Estimates for ideal, clean interfaces

ML-predicted r2SCAN+rVV10 gives a film of Y4C5(010) (Pbam) on SiO2(110) (I-42d) (remark: this method failed a lab check: work of separation) an interfacial work of separation of 2.2 J/m². ML-predicted r2SCAN+rVV10 predicts that a film of SiC(100) (F-43m) on CaCl2(110) (Pnnm) has an interfacial work of separation of 1.6 J/m². ML-predicted r2SCAN+rVV10 gives Cmcm Pd3S(110) on Fm-3m Li2S(110) (remark: this method failed a lab check: work of separation) an interfacial work of separation of 1.1 J/m². ML-predicted r2SCAN+rVV10 gives P63/mcm Zr5Al3C(10-10) on F-43m CdTe(110) (remark: this method failed a lab check: work of separation) an interfacial work of separation of 1.5 J/m². ML-predicted r2SCAN+rVV10 predicts that a film of Ru(0001) (P6_3/mmc) on ScSi(111) (Cmcm) has an interfacial work of separation of 3.8 J/m². ML-predicted r2SCAN+rVV10 gives a film of V2MoO8(010) (Cmm2) on Li3N(10-10) (P6/mmm) an interfacial work of separation of 2.4 J/m². ML-predicted r2SCAN+rVV10 predicts that CuZn(110) deposited on MoC(10−10) (remark: this method has passed no lab check, and failed one on pairs that react) has an interfacial work of separation of 3.2 J/m². ML-predicted r2SCAN+rVV10 predicts that a film of BaO2(001) (I4/mmm) on LaOCl(001) (P4/nmm) has an interfacial work of separation of 0.3 J/m². ML-predicted r2SCAN+rVV10 gives P213 CoSi(110) on F-43m ZnS(110) (remark: this method failed a lab check: work of separation) an interfacial work of separation of 0.9 J/m². ML-predicted r2SCAN+rVV10 gives a film of YbHg(100) (Pm-3m) on FeSn(20-21) (P6/mmm) an interfacial work of separation of 1.9 J/m². ML-predicted r2SCAN+rVV10 predicts that a film of NiSi(111) (Pnma) on C(100) (Fd-3m) (remark: this method failed a lab check: work of separation) has an interfacial work of separation of 6.1 J/m². ML-predicted r2SCAN+rVV10 predicts that CuAu(101) deposited on MoO2(010) (remark: this method has passed no lab check, and failed one on pairs that react) has an interfacial work of separation of 0.8 J/m². ML-predicted r2SCAN+rVV10 gives a film of Ni3Si(110) (Pm-3m) on TmAu(110) (Pm-3m) an interfacial work of separation of 3.9 J/m². ML-predicted r2SCAN+rVV10 predicts that I41md NbAs(101) on Fm-3m Co2FeAl(111) has an interfacial work of separation of 3.6 J/m². ML-predicted r2SCAN+rVV10 predicts that C2/m As2Te3(001) on P63/mmc LaSeF(0001) has an interfacial work of separation of 0.5 J/m². ML-predicted r2SCAN+rVV10 gives Pd(001) deposited on Ta2C(01−12) (remark: this method has passed no lab check, and failed one on pairs that react) an interfacial work of separation of 4.5 J/m².